A fitted model's guesses for real and hypothetical materials (not first-principles results):

Within ML-r2SCAN+rVV10 with HSE06 band edges, Cu(001) on YTaO4(010) (M′-fergusonite structure) is found to have an n-type SBH of 1.03 eV.

Within ML-r2SCAN+rVV10 with HSE06 band edges, the Al (001)–α-cristobalite-structured SiO₂ (111) interface is found to have an n-type SBH of 4.20 eV.

Within ML-r2SCAN+rVV10 with HSE06 band edges, the Ag (001)–LiCl (110) interface is found to have an n-type SBH of 3.73 eV.

the V (110)–ZnO (112̄0) interface was studied in ML-r2SCAN+rVV10 with HSE06 band edges, where its n-type SBH equals -0.31 eV.

Sn(100) on HfSiO4(101) (zircon structure) was studied in ML-r2SCAN+rVV10 with HSE06 band edges, where its n-type SBH equals 3.54 eV.

Within ML-r2SCAN+rVV10 with HSE06 band edges, the CoAl (110)–Li₂SiO₃ (100) interface is found to have an n-type SBH of 3.39 eV.

Within ML-r2SCAN+rVV10 with HSE06 band edges, the Pt (001)–NaCl (001) interface is found to have an n-type SBH of 3.37 eV.

Within ML-r2SCAN+rVV10 with HSE06 band edges, Mo(110) on BaO-ended BaZrO3(001) (cubic perovskite structure) is found to have an n-type SBH of 1.01 eV.